Within ML-r²SCAN, a (111) slab of monoclinic Ga12O17S (Cm) is found to have a surface energy of 1.06 J/m^2.

A (10-10) slab of hexagonal ScRh3B4 (P6_3/m) was studied in ML-r²SCAN, where its surface energy equals 2.26 J/m^2.

A (10-1) slab of triclinic AgBiAsPSe6 (P1) was studied in ML-r²SCAN, where its surface energy equals 0.18 J/m^2.

Within ML-r2SCAN+rVV10, a (102) slab of tetragonal Li2CdSiS4 (I-42m) is found to have a surface energy of 0.62 J/m^2.

Within ML-r²SCAN, a (010) slab of orthorhombic ScIn2Sn (Cmcm) is found to have a surface energy of 0.62 J/m^2.

Within ML-r²SCAN, a (010) slab of orthorhombic BaMg2O3 (Imm2) is found to have a surface energy of 1.04 J/m^2.

A (112) slab of monoclinic Gd2GaBO6 (P2_1/c) was studied in ML-r²SCAN, where its surface energy equals 1.23 J/m^2.

A (111) slab of cubic Ga6Si2Ge (F-43m) was studied in ML-r²SCAN, where its surface energy equals 0.88 J/m^2.